Surrogate-model predictions

When TiTc(110) [Pm-3m] grown on CaSb2O6(10-11) [P-31m] is calculated with ML-predicted r2SCAN+rVV10 (remark: this method failed a lab check: work of separation), the work of separation is 3.12 J/m². We ran ML-predicted r2SCAN+rVV10 on P-31m Ta2N(10-10) on Fm-3m PbS(110) (remark: this method failed a lab check: work of separation) and found that its work of separation is 2.17 J/m². When Na(110) [Im-3m] grown on MnPS3(001) [C2/m] is calculated with ML-predicted r2SCAN+rVV10 (remark: this method failed a lab check: work of separation), the work of separation is 0.69 J/m². We ran ML-predicted r2SCAN+rVV10 on Fm-3m NbN(100) on Fm-3m NaH(100) (remark: this method failed a lab check: work of separation) and found that its work of separation is 0.73 J/m². When Pt2Si3(0001) [P6_3/mmc] grown on GaAs(111)B [F-43m] is calculated with ML-predicted r2SCAN+rVV10 (remark: this method failed a lab check: work of separation), the work of separation is 2.08 J/m². We ran ML-predicted r2SCAN+rVV10 on NdCd(111) [Pm-3m] grown on CaSnO3(0001) [R-3] (remark: this method failed a lab check: work of separation) and found that its work of separation is 1.99 J/m². When LaGa2(10-12) [P6/mmm] grown on ThGe(100) [Fm-3m] is calculated with ML-predicted r2SCAN+rVV10, the work of separation is 1.74 J/m². We ran ML-predicted r2SCAN+rVV10 on Im-3m Mo(100) on Im-3m Ta(100) and found that its work of separation is 5.38 J/m².